Approximate values: calculated results with some random noise added.

According to approximate r2SCAN with hybrid band edges, the hole injection barrier for the ScTaO4/GaN interface (remark: a learned potential made the glass) equals 0.89 eV.
The approximate r2SCAN with HSE06 band edges data give the Schottky barrier Φp for β-Ga2O3(001) covered by HfB2 (remark: this method failed its lab check) as about 4.01 eV.
Our approximate r2SCAN with HSE06 band edges estimate of the Schottky barrier Φp for BP(001) covered by NiSi (remark: this method failed a lab check: a barrier's change between two contacts on one III–V crystal; this method failed a lab check: a barrier's change between two nitrides or other such compounds on Si or Ge) is about 0.5 eV.
At the approximate r2SCAN with HSE06 band edges level, the Schottky barrier Φp for Ga2AsP(001) covered by LaRu2 (remark: this method failed its lab check) is about 0.79 eV.
Based on approximate r2SCAN+rVV10 with HSE06 band edges, the Schottky barrier Φp for LaSe(100) on a ZnTiO3(0001) substrate (remark: this method failed a lab check: a barrier's change between two metals on one substrate) is estimated at about 4.66 eV.
Next is β-Ga2O3(001) covered by Cr3Ge (remark: this method failed its lab check), where approximate r2SCAN with HSE06 band edges puts the Schottky barrier Φp at 3.29 eV.
Approximate r2SCAN+rVV10 with HSE06 band edges puts the Schottky barrier Φp for Nb3Se4(10-10) on a GaAs(110) substrate (remark: this method failed a lab check: a barrier's change between two metals on one substrate) at about -0.19 eV.
If approximate r2SCAN+rVV10 with HSE06 band edges is used for P63/mmc Ti(0001) on R-3 TiNb3O6(10-11) (remark: this method failed a lab check: a barrier's change between two metals on one substrate), the resulting Schottky barrier Φp is 1.11 eV.
Turning to CuAl(001) on a CsO(011) substrate (remark: this method failed a lab check: a barrier's change between two metals on one substrate), the approximate r2SCAN+rVV10 with HSE06 band edges Schottky barrier Φp amounts to 0.40 eV.
If approximate r2SCAN with HSE06 band edges is used for Si(001) covered by Y3Au2 (remark: this method failed its lab check), the resulting Schottky barrier Φp is about 1.10 eV.
